Calculated results with some random noise added

crystal & case & theory & remark & result \\
\hline
monoclinic HfO2 & N_O-Y_Hf pair & approximate HSE06 & the host may rearrange around N_O–Y_Hf(+2); the host may rearrange around N_O(+3) & binding energy of the complex formed via N_O(+3) + Y_Hf(-1) → N_O–Y_Hf(+2) 0.65 eV \\
α-Al2O3 & 1NN complex of Hf on the Al sublattice with a single Zn atom replacing Al & approximate HSE06 & - & energy lowering upon pairing, Hf_Al(+1) + Zn_Al(+1) → Hf_Al–Zn_Al(+2) 0.05 eV \\